Estimates, from a fitted model

# ML-estimated compression modulus [GPa]; ML-estimated mean atomic volume [Å³]; ML-estimated Debye temperature [K]; ML-estimated Knoop hardness [GPa]
Au$_{0.53}$Pd$_{0.47}$Ca$_{2}$: 37.7 29.2 202 1.75
CrGaN$_{2}$: 233 9.73 653 17.6
Ti$_{3}$Si$_{0.46}$Ge$_{0.54}$C$_{2}$ (No. 194): 172 12.13 731 3.52
SrMg3TiN4: 110 13.30 555 9.1
Sr$_{2.96}$Cu$_{0.04}$MoTaO$_{8.5}$: 95 13.66 380 6.2
EuB$_{5.7}$In$_{0.3}$: 137 10.89 581 22.8
Ba3Fe2Si3S12: 41.1 24.2 266 2.58
CeIn2Au2: 85 23.1 174 2.69
MnTiZr (No. 229): 116 17.35 326 5.6
Sn(V3S4)2: 92 16.58 390 4.59
Ba$_{0.49}$Ni$_{0.51}$F$_{2}$: 56 14.42 324 2.31
LaB$_{2}$Pt$_{2}$N: 209 13.42 337 10.3
Zn$_{1.84}$Mg$_{0.08}$Ti$_{1.04}$O$_{4}$: 164 10.82 521 8.4
HgSe0.21S0.79: 56 25.5 154 0.57
Gd$_{2}$GeTeO$_{4}$: 102 15.98 310 5.9
SrZrF$_{6}$: 40.7 16.00 298 2.59
Al$_{0.8811}$Ga$_{0.0089}$B$_{2}$: 171 8.65 867 13.3
FeAgC$_{4}$N$_{4}$: 28.9 17.26 227 2.03
Sr$_{2}$ErSbO$_{6}$: 148 13.91 459 7.5
H$_{6}$Li$_{2}$Se$_{6}$Sn: 13.5 19.38 177 0.95
Ca$_{2}$Sc$_{2}$S$_{5}$: 64 22.0 374 3.40
HfI$_{2}$ (No. 194): 28.0 31.1 150 1.72
Rb$_{7}$O: 3.75 70.3 72.1 0.231
Ti$_{6}$Al$_{3}$Ga$_{2}$Ni$_{3}$Pd$_{5}$: 159 14.75 342 7.9
Bi1.7235As0.1915Pb0.106Ba2.979: 28.5 42.7 140 1.30
TiNO: 195 10.64 665 10.5
Y$_{3}$SnC: 88 23.0 375 6.0
Ca$_{0.04}$Cd$_{0.96}$H$_{2}$O$_{2}$: 43.5 9.94 316 2.11
BaCs$_{4}$SO$_{6}$: 32.9 22.7 177 1.65
SmGaS$_{3}$: 72 21.5 299 3.77
BiOSeZn: 68 19.41 213 1.73
H$_{2}$Pd: 123 7.39 321 3.13